# ML estimates for real and hypothetical materials

| Compound | Space group | Method | Permittivity at 633 nm (ε2) |
|---|---|---|---|
| CaNi9In2 | P4/mmm | ML-r2SCAN | 19.1 |